# Machine-learning estimates (not first-principles results)

Crystal & Space group & Theory & Formation enthalpy [eV atom⁻¹] \\
\hline
SnCsSbF6 & P3 & ML-PBE0 & -2.52 \\
Hg2BiTe2 & P6_3/mmc & ML-r2SCAN+rVV10 & -0.07 \\
PtSc2Ge2 & P4/mbm & ML-r2SCAN meta-GGA & -1.00 \\
Rh9Bi4Sc8Se2 & C2/m & ML-r2SCAN meta-GGA & -0.93 \\
ZnSrS2 & Pca2_1 & ML-r2SCAN meta-GGA & -1.61 \\
Co8W5Ti3Cr3Si8 & R3m & ML-r2SCAN meta-GGA & -0.41 \\
zinc-blende NaCl & - & ML-r2SCAN meta-GGA & -1.99 \\
V2In3Ni3O12 & P4/m & ML-r2SCAN+U & -1.84 \\